# Surrogate-model predictions for real and hypothetical materials (not simulated directly)

## In3TaO7 (indium tantalum oxide) in P-1, no. 2, molybdenum on the tantalum site (Mo_Ta)
ML-hybrid DFT (HSE06) results
remark: further charges may be stable
acceptor level (-/0) above Ev: 3.27 eV

## amorphous Al0.58Ta0.42O1.92
ML-DFT (r2SCAN) results
remark: a learned potential made the glass
static relative permittivity: 12.0

## Cs2MgSnS4 (cesium magnesium tin sulfide) in I-4, no. 82, (112) slab
ML-r2SCAN+rVV10 results
ionisation energy: 5.03 eV

## amorphous Si92Zr8 oxynitride with 50% N
ML-DFT (r2SCAN) results
remark: a learned potential made the glass
static relative permittivity: 7.23

## cadmium gallium telluride in I-4, no. 82, tellurium on the gallium site (Te_Ga)
ML-r2SCAN+rVV10 with HSE06 band edges results
remark: further charges may be stable
acceptor level (-/0) above Ev: 1.06 eV

## amorphous Ca45Si41Y14 oxide
ML-r2SCAN+rVV10 results
remark: a learned potential made the glass
formation energy per atom: -3.32 eV per atom

## intermetallic W2Ta5 in R-3m, no. 166
ML-DFT (r2SCAN) results
bulk modulus B0: 232 GPa

## intermetallic Mg4In7Al in P-3m1, no. 164
ML-DFT (r2SCAN) results
estimated band gap Eg: 0.00 eV